Q: What does an ML model of a learned potential give for Ge–Si–Sb–Se–S glass (11 at.% Ge, 15 at.% Si, 5 at.% Sb, 62 at.% Se and 7 at.% S)?
A: The density (d) is 3.5 g/cm³.

Q: What does ML-r2SCAN give for Sr₂Zn(SH)₆ in C2?
A: The effective mass of electrons is 0.5 m0.

Task: estimate the ML-r2SCAN result for TiCu2Al on Si(111), with segregated Te.
Answer: interfacial energy γ 0.9 J m⁻²

Task: estimate the ML-r2SCAN+rVV10 result for a neutral missing Sb atom in TlAl₄Sb₅ in Imm2 (antimony chemical potential at its upper limit).
Answer: E_form 2.5 eV

Task: estimate the ML-r2SCAN result for SrMo₂O₇ in P2₁/c.
Answer: ε∞ 3.2

Q: What does ML-r2SCANh give for Be₃LuN₃ in Amm2?
A: The ΔHf is -1.4 eV/atom.

Q: What does ML-r2SCAN+rVV10 give for the (110) surface of LiCd2GaS4 in Pmn21 (from the bulk band edges)?
A: The ionization energy is 6.4 eV.

Task: estimate the ML-r2SCAN with HSE06's shift result for amorphous Na92Mg8 oxide (remark: a learned potential made the glass; this method failed a lab check).
Answer: predicted Tauc band gap 2.8 eV

Task: estimate the ML-HSE06 result for B₁₄H₁₈O₂ in P1̄.
Answer: predicted Eg 5.8 eV

Task: estimate the ML model of a dielectric-dependent hybrid with spin–orbit coupling result for the β-Al₁.₅In₀.₂₅Ga₀.₂₅O₃/β-Al₀.₅In₀.₂₅Ga₁.₂₅O₃ interface on a (001) β-Al₀.₇₅Ga₁.₂₅O₃ substrate (remark: this method failed a lab check).
Answer: ΔEv (β-Al₁.₅In₀.₂₅Ga₀.₂₅O₃ relative to β-Al₀.₅In₀.₂₅Ga₁.₂₅O₃) -0.4 eV

Q: What does ML-r2SCAN+rVV10 with HSE06 band edges give for interstitial H in ordered WSe₀.₅S₁.₅ in Pm (remark: further charges may be stable)?
A: The (+1/0) donor level above the valence band is 1.1 eV.

Task: estimate the ML-r2SCAN result for Mn₂NiZn in P4mm.
Answer: rigidity modulus 59 GPa

Task: estimate the ML-r2SCAN result for HfC/BeTe(110).
Answer: interfacial energy γ 0.9 J m⁻²

Task: estimate the ML-HSE06, on the structure from B3LYP result for Ag₂HfO₃ in P31m.
Answer: high-frequency dielectric constant (HSE06) 4.8

Task: estimate the ML-r2SCAN result for a (101)-oriented surface of Y₃Zn₄P₂Ru₂ in P4̄2m.
Answer: vacuum work function 3.7 eV

Task: estimate the ML-PBEsol result for YRuCuSi₂ in I4̄m2.
Answer: ρ(300 K) 19 μΩ·cm

Q: What does ML-r2SCAN give for V2B3 on ZnS(001)?
A: The interfacial energy γ is 1.9 J m⁻².

Q: What does ML-r2SCAN+rVV10 give for Ti₇V₇Zn₇SnC₈ in R3m?
A: The B0 is 161 GPa.

Task: estimate the ML-rev-vdW-DF2 result for La₂PtS in P1̄.
Answer: predicted Eg 0.0 eV

Q: What does ML-r2SCAN+rVV10 give for Ni₃B(001)/V₂O₅(001) (remark: this method failed a lab check)?
A: The ideal work of separation is 1.7 J m⁻².

Task: estimate the ML-r2SCAN result for a (101)-oriented surface of MnHfSe₄ in P2/m.
Answer: surface energy 0.2 J m⁻²

Q: What does ML-r2SCAN+rVV10 give for FrBiS₂ in R3̄m?
A: The predicted Eg is 1.6 eV.

Q: What does ML-r2SCAN give for a (101)-oriented surface of Dy₂TeS₂ in Immm (from the bulk band edges) (remark: 4f levels left out)?
A: The ionization energy is 5.7 eV.

Q: What does ML-r2SCAN give for a (110)-oriented surface of Ac₂RuGa in Fm3̄m?
A: The surface energy is 0.6 J m⁻².